compound & space group & theory & static dielectric constant κ \\
\hline
Fe2AlN3 & Cc & ML-r2SCANh & 12.9 \\
KLi2BN2 & I4/mmm & ML-r2SCAN & 9.0 \\